# Surrogate-model predictions for known or invented materials (not simulated directly)

crystal  space group  system  theory  result
Pd5GaTe  P4/mmm  (101) surface plane  ML-r²SCAN  adsorption energy of H by r2SCAN -0.54 eV
MgWSi  Pnma  (210) surface plane  ML-r²SCAN  adsorption energy of C by r2SCAN 1.71 eV
BeV3  Pm-3m  (111) surface  an ML model of the study of adsorption in HSE06+D4 (starting from r2SCAN's structures)  adsorption energy of H by HSE06+D4 -1.30 eV
In10O13  C2/m  (010) surface plane  an ML model of the study of adsorption in HSE06+D4 (starting from r2SCAN's structures)  adsorption energy of CO by HSE06+D4 -0.49 eV
HfV2Te4  C2/m  (20-1) surface plane  ML-RPBE  adsorption energy of C by RPBE 3.70 eV
Th5Sn3Ge  P63/mcm  (10-10) surface  an ML model of the study of adsorption in HSE06+D4 (starting from r2SCAN's structures)  adsorption energy of H by HSE06+D4 -0.92 eV
BiSb3Se6  P2_1/m  (001) surface plane  an ML model of the study of adsorption in HSE06+D4 (starting from r2SCAN+rVV10's structures)  adsorption energy of CO by HSE06+D4 -0.12 eV
Nb3Ga  Pm-3n  (100) surface  an ML model of the study of adsorption in HSE06+D4 (starting from r2SCAN's structures)  adsorption energy of H by HSE06+D4 -1.21 eV
Ni12MoIrPt3W8  R32  (10-11) surface plane  an ML model of the study of adsorption in HSE06 (starting from r2SCAN's structures)  adsorption energy of Cl by HSE06 -1.87 eV
Ag5Tl2O6  P-31m  (11-21) surface plane  ML-r²SCAN  adsorption energy of OH by r2SCAN 0.92 eV
Sr3PtTe4  P2_1/m  (10-1) surface plane  ML-RPBE  adsorption energy of H by RPBE 0.42 eV
Mg3CN2  Immm  (010) surface  ML-RPBE  adsorption energy of H by RPBE 0.01 eV